Compound & Space group & System & Functional & Remark & Result \\
\hline
NaAgGeO3 & P212121 & - & ML-r2SCAN & - & ΔHf -1.46 eV atom⁻¹ \\
orthorhombic CsNa5In7Ga21Sb30 & Pmc21 & - & ML-r²SCAN+rVV10 & - & hole effective mass mh* 0.40 m0 \\
tetragonal Cs2Cd3Mo4F24 & P42/mcm & - & ML-r²SCAN+U and HSE06 & - & ε∞ 2.31 \\
AgMg(110) deposited on rock salt-structured LiCl(001) & - & - & ML-r²SCAN+rVV10 & this method failed a lab check & work of separation 0.25 J/m^2 \\
monoclinic SrGeP2 & C2/c & - & ML-HSE06 & - & estimated VBM–CBM gap 1.55 eV \\
cubic Rh2NbGa & Fm-3m & (110) facet & ML-r2SCAN & - & vacuum work function 4.45 eV \\
monoclinic LiZn5InNiS8 & C2 & - & ML-rev-vdW-DF2 & - & estimated VBM–CBM gap 0.40 eV \\
In0.5625Al0.1875Ga0.25Sb–Hg0.6875Cd0.3125Se0.1875Te0.8125 heterointerface on a (001) In0.8125Ga0.1875Sb substrate & - & - & ML-HSE06 + SOC & this method failed a lab check & conduction-band edge of Hg0.6875Cd0.3125Se0.1875Te0.8125 above that of In0.5625Al0.1875Ga0.25Sb -0.60 eV \\
NH4BePO4 & Pna21 & (100) surface, from the bulk band edges & ML-HSE06 & - & VBM depth below vacuum 7.63 eV \\
trigonal HfTa8Pt8AuGa9 & P31m & (0001) facet & ML-r2SCAN & - & E_surf 2.03 J/m^2 \\
triclinic Y2LiBiAl2Ti2O12 & P1 & - & ML-MS2 & - & estimated VBM–CBM gap 2.86 eV \\
Sr4Cu3Ni5Au3 & C2/m & - & ML-r2SCAN & - & bulk elastic modulus 76 GPa \\
NdVO4 & P21/c & - & ML-r2SCAN & - & ε∞ 4.20 \\
cubic YRu2Zn20 & Fd-3m & - & ML-r2SCAN & - & ΔHf -0.21 eV atom⁻¹ \\
cubic BaMgCu4 & F-43m & - & ML-r2SCAN & - & ΔHf 0.07 eV atom⁻¹ \\
orthorhombic KBe2AsH2 & Cmcm & - & ML-r2SCAN & - & bulk elastic modulus 28.3 GPa \\
triclinic C13H13BrO4S & P-1 & - & ML-r²SCAN+rVV10 & - & ΔHf -0.23 eV atom⁻¹ \\
AgScPt4Ga2 & P-4m2 & - & ML-r2SCAN & - & ΔHf -0.73 eV atom⁻¹ \\
cubic Pa12Nb4Fe3Cu4Ni & F-43m & - & ML-r2SCAN & - & bulk elastic modulus 121 GPa \\
amorphous Ga9Te70S21 & - & - & ML-r²SCAN with HSE06's shift & a learned potential made the glass; this method failed a lab check & estimated Tauc bandgap Eg 0.58 eV \\
2L-BiSe3 & - & - & ML-r²SCAN+rVV10 & this method failed a lab check & work of separation 0.335 J/m^2 \\
SrPd5(0001)/FeSe2(001) & - & - & ML-r²SCAN+rVV10 & this method failed a lab check & work of separation 2.37 J/m^2 \\
cubic calcium telluride & Fm-3m & calcium vacancy diffusion, ion charge: 2, path: the easiest & ML-r²SCAN+rVV10 on a learned potential's paths & - & migration barrier Em 1.63 eV \\
single-layer BiOI on a TiC(100) electrode & - & - & ML-r²SCAN+rVV10 & - & work of separation without relaxation 0.33 J/m^2 \\